These calculated values have been blurred a little, so none is exact.

Going by approximate r²SCAN+rVV10 with HSE06 band edges, the CBO (film relative to the substrate) for a film of trigonal Ge₂As₂Te₅ (0001) on trigonal SrMg₂Bi₂ (0001) should be -1.16 eV.
For I-42d ZnSnAs2(100) on R-3m CuGaO2(01-12), we find the approximate r²SCAN+rVV10 with HSE06 band edges CBO (film relative to the substrate) to be about -0.63 eV.
This section concerns a film of cubic AlAs (100) on tetragonal Pb₂ZrTiO₆ (110) [perovskite (100)], whose CBO (film relative to the substrate) in approximate r²SCAN+rVV10 with HSE06 band edges is 1.07 eV.
Based on approximate r²SCAN+rVV10 with HSE06 band edges, the CBO (film relative to the substrate) for a film of monoclinic Cu₂GeS₃ (010) on SnSe (100) [Pnma] is estimated at 0.36 eV.
Modelling a film of tetragonal CdZnTe₂ (100) [zincblende (110)] on rhombohedral CaPdF₆ (011̄2) with approximate r²SCAN+rVV10 with HSE06 band edges, one finds that the CBO (film relative to the substrate) is about 0.9 eV.
For the CBO (film relative to the substrate) of P41212 SiO2(001) on Pm-3m RbHgF3(100), approximate r²SCAN+rVV10 with HSE06 band edges yields about 3.9 eV.
